SnZnRu$_{4}$MnZr (space group P4/mmm, No. 123) / ML-r2SCAN / bulk modulus K 204 GPa
Nb$_{8}$P$_{6}$Se$_{9}$O$_{10}$ (space group R-3c, No. 167) / ML-r2SCAN+rVV10 / bulk modulus K 50.1 GPa